Neural-network predictions for known or invented materials:

1. zinc oxide (11-20) [P63mc]/indium fluoride (01-12) [R-3c] stack, lattice match 3: ML-r2SCAN+rVV10 (remark: this method failed a lab check) ideal work of separation 1.35 J m⁻²